Machine-learning estimates, not calculations

According to surrogate r2SCAN+rVV10, monoclinic MoO2(100)/hexagonal Mg(0001) has a work of separation of 1.87 J/m².
At the surrogate r2SCAN+rVV10 level, P4/mbm V3B2(110) on Im-3m Nb(110) shows a work of separation of 5.76 J/m².
At the surrogate r2SCAN+rVV10 level, C15 PrPt2(111)/cubic Ba2MgWO6(111) (remark: this method failed a lab check: work of separation) shows a work of separation of 2.42 J/m².
According to surrogate r2SCAN+rVV10, R-3m CuAlO2(11-20) on P63/mmc MoSe2(0001) has a work of separation of 0.5 J/m².
According to surrogate r2SCAN+rVV10, cubic LaCd(111)/body-centered cubic Li(110) has a work of separation of 1.33 J/m².
According to surrogate r2SCAN+rVV10, Chevrel-phase Mo3Te4(10-11)/cubic LaZn(110) has a work of separation of 1.71 J/m².
According to surrogate r2SCAN+rVV10, WC-type ZrTe(10-10)/rhombohedral RbTmO2(10-14) (remark: this method failed a lab check: work of separation) has a work of separation of 0.39 J/m².
At the surrogate r2SCAN+rVV10 level, CuPd(110) on a K-ended cubic perovskite-structured KMgF3(001) substrate (remark: this method failed a lab check: a work of adhesion's change between two substrates) shows a work of separation of 0.38 J/m².
According to surrogate r2SCAN+rVV10, hexagonal Mg(10-10)/α-B6O(0001) (remark: this method failed a lab check: work of separation) has a work of separation of 2.4 J/m².
According to surrogate r2SCAN+rVV10, NaCl-type HoN(100)/cubic ZnTe(110) has a work of separation of 0.48 J/m².
At the surrogate r2SCAN+rVV10 level, hexagonal CdS(0001)A/rhombohedral Bi2Te2S(0001) shows a work of separation of 0.25 J/m².
At the surrogate r2SCAN+rVV10 level, tetragonal BaO2(001)/cubic CrN(100) shows a work of separation of 0.84 J/m².
At the surrogate r2SCAN+rVV10 level, rhombohedral Sb2Te2Se(0001)/trigonal CaO2H2(0001) shows a work of separation of 0.22 J/m².
At the surrogate r2SCAN+rVV10 level, face-centered cubic Ac(111)/orthorhombic YSi(010) shows a work of separation of 1.52 J/m².
According to surrogate r2SCAN+rVV10, kesterite-type Cu2ZnGeTe4(100)/rock-salt NiO(100) has a work of separation of 0.62 J/m².
At the surrogate r2SCAN+rVV10 level, Cmcm VB(001) on Pnma Nb2C(100) shows a work of separation of 3.91 J/m².
According to surrogate r2SCAN+rVV10, cubic LaH2(111)/cubic AlAs(111)A (remark: this method failed a lab check: work of separation) has a work of separation of 1.73 J/m².
According to surrogate r2SCAN+rVV10, L12 Ni3Si(100)/monoclinic NbSb2(001) has a work of separation of 3.98 J/m².
According to surrogate r2SCAN+rVV10, Fm-3m YSe(100) on Pm-3m Fe4N(110) has a work of separation of 1.8 J/m².
According to surrogate r2SCAN+rVV10, V(110) on a TaN(10−11) (ε-TaN type) substrate (remark: this method has passed no lab check, and failed one on pairs that react) has a work of separation of 4.63 J/m².
At the surrogate r2SCAN+rVV10 level, trigonal TiSe2(0001)/tetragonal TiAl3(112) shows a work of separation of 1.11 J/m².
At the surrogate r2SCAN+rVV10 level, hexagonal CaP(10-10)/tetragonal CsAgO(110) shows a work of separation of 0.9 J/m².
According to surrogate r2SCAN+rVV10, I-42m Cu2ZnSiTe4(001) on R-3m KSmS2(10-14) has a work of separation of 0.56 J/m².
At the surrogate r2SCAN+rVV10 level, cubic VH2(110)/CsCl-type TbMg(100) shows a work of separation of 2.57 J/m².